Estimates for ideal, clean interfaces

## P42/mnm RuO2(101) on P4/mmm FePd(101)
surrogate r²SCAN+rVV10 results
work of separation W_sep: 3.35 J/m^2

## PbS (100) [Fm3̄m]/SrSnO₃ (101) [Pnma] interface
surrogate r²SCAN+rVV10 results
work of separation W_sep: 1.56 J/m^2

## Co (111) [Fm3̄m]/NaO (101̄0) [P6̄2m] interface
surrogate r²SCAN+rVV10 results
remark: this method failed a lab check: work of separation
work of separation W_sep: 2.79 J/m^2

## RuGe (100) [P2₁3]/BaTe (100) [Fm3̄m] interface
surrogate r²SCAN+rVV10 results
work of separation W_sep: 1.41 J/m^2

## MoC (112̄0) [P6̄m2]/Co (0001) [P6₃/mmc] interface
surrogate r²SCAN+rVV10 results
work of separation W_sep: 4.14 J/m^2

## Ce (111) in contact with α-MoB-structured WB (110)
surrogate r²SCAN+rVV10 results
remark: this method has passed no lab check, and failed one on pairs that react
work of separation W_sep: 3.44 J/m^2

## Fd-3m ScNi2(100) on Fd-3m MgIn2S4(100)
surrogate r²SCAN+rVV10 results
remark: this method failed a lab check: work of separation
work of separation W_sep: 2.76 J/m^2

## PtSn₂ (110) [Fm3̄m]/BiFeO₃ (112̄0) [R3c] interface
surrogate r²SCAN+rVV10 results
remark: this method failed a lab check: work of separation
work of separation W_sep: 0.97 J/m^2

## LaGa₂ (101̄2) [P6/mmm]/KLaO₂ (101̄4) [R3̄m] interface
surrogate r²SCAN+rVV10 results
remark: this method failed a lab check: work of separation
work of separation W_sep: 0.88 J/m^2

## Ge₂As₂Te₅ (0001) [P3̄m1]/SiO₂ (001) [I4̄2d] interface
surrogate r²SCAN+rVV10 results
work of separation W_sep: 0.43 J/m^2

## ZrW₂ (100) [Fd3̄m]/Pt (111) [Fm3̄m] interface
surrogate r²SCAN+rVV10 results
work of separation W_sep: 6.33 J/m^2

## Pm-3n Mo3Ga(110) on R-3m CsICl2(01-12)
surrogate r²SCAN+rVV10 results
remark: this method failed a lab check: work of separation
work of separation W_sep: 2.42 J/m^2